Machine-learning estimates, not calculations

Task: estimate the ML-estimated HSE06 result for a complex of substitutional La on the Zr sublattice and a Ta atom occupying a Zr site in HfZrO4 (space group Pc) (an ordered alloy).
Answer: stabilization energy of the pair in La_Zr(-1) + Ta_Zr(-3) → La_Zr–Ta_Zr(-4) -0.12 eV

Task: estimate the estimated HSE06 result for In on Al's site next to interstitial Cu in α-Al2O3.
Answer: charge-neutral pair binding energy 1.08 eV